Estimated by a model fitted to DFT

| Formula | Space group | Case | Theory | Migration barrier [eV] |
|---|---|---|---|---|
| SiC | F-43m | Cd migration by the interstitial mechanism, 3C, charge 0 | ML-predicted r²SCAN | 1.4 |